Formula & Space group & Method & Bulk elastic modulus [GPa] \\
\hline
K$_8$Ba$_4$Er$_4$Se$_{11}$SCl$_3$Br & P2$_1$/m & ML-DFT-r2SCAN & 32.4 \\